Rough figures, taken from calculations and perturbed at random.

Property: migration energy (E_m) for three-dimensional transport; system: diffusion of the Zn(Mg)-V(Mg) complex in rock-salt MgO (2- charge state) (remark: 1 of the search's elastic bands or relaxations gave no result, which could hide a lower path); approximate r2SCAN value: about 2.46 eV.
Based on approximate HSE06, the E_m along [0 0 1] for Br migration by the interstitial mechanism in ZrSiO4 (I41/amd, zircon-type, charge -1) (remark: In r2SCAN a form with the displaced host atom further from the guest, or the host further rearranged, lies up to 1.1 eV below the lowest compact form) is estimated at about 0.6 eV.
For Ar migration by the interstitial mechanism in Al2O3 (R-3c, corundum, charge 0) (remark: The lowest form's or the saddle's largest moves, in the smaller cell and then in HSE06, add up to over 0.8 Å, so HSE06's value is less sure), the approximate HSE06 E_mig within the (0 0 1) plane is about 1.0 eV.
The approximate HSE06 prediction for the E_mig within the (1 0 0) plane of interstitial Ge diffusion in monoclinic ZrO2 (neutral charge state) is 2.21 eV.
The short answer is that the approximate r2SCAN E_mig within the (0 0 1) plane for interstitial Ca diffusion in hexagonal La2O3 (2+ charge state) is 1.48 eV.
Approximate HSE06 puts the E_m along [0 1 0] for diffusion of the N(O)-V(O) complex in β-Ga2O3 (1- charge state) at about 4.02 eV.
In the case of interstitial P diffusion in ordered zinc-blende SiGe (1+ charge state), the migration energy (E_m) for three-dimensional transport from approximate HSE06 is about 0.4 eV.
What does approximate HSE06 give for the E_mig within the (0 0 1) plane of O migration by the vacancy mechanism in MoS2 (P63/mmc, bulk 2H, on S's site, paired with a vacancy of S, charge 0) (remark: At the highest saddle the closed shell isn't the lowest electronic state; If the spin changes on the way, to 2 unpaired electrons, the barrier in r2SCAN could be as low as 2.74 eV; If the spin changes on the way, to 2 unpaired electrons, the barrier in HSE06 could be as low as 2.54 eV)? 3.4 eV.
System: interstitial W diffusion in anatase TiO2 (6+ charge state) (remark: In r2SCAN a form with the displaced host atom further from the guest, or the host further rearranged, lies up to 0.5 eV below the lowest compact form); functional: approximate r2SCAN; migration energy (E_m) for three-dimensional transport: 2.5 eV.
